Compound, Space group, System, Theory, Remark, E_c − ε(+/0) [eV]
ordered Sr0.5Ca1.5Ge, Pmc21, Pr incorporated on the Ca sublattice (PrCa), ML-hybrid DFT (HSE06), further charges may be stable; 4f levels left out, 0.00
CuBSe2, Pna21, Ni on Cu's site, ML-r²SCAN with HSE06 band edges, further charges may be stable, 2.18